Estimates for ideal, clean interfaces

a hexagonal CdS(11-20)/cubic MgTe2(100) stack was studied in ML-r2SCAN+rVV10, where its separation work equals 0.9 J m⁻².